Compound & Space group & System & Method & Remark & Result \\
\hline
tetragonal Tb₂Ti₂O₅S₂ & I4/mmm & hydrogen interstitial (Hᵢ), in the growth that favours it most & ML-r2SCAN with HSE06 band edges & further charges may be stable & formation energy with Fermi level in mid gap 0.94 eV \\
trigonal LiMgP & P3̄m1 & (022̄1) face & ML-r2SCAN meta-GGA & - & ionization energy 3.92 eV \\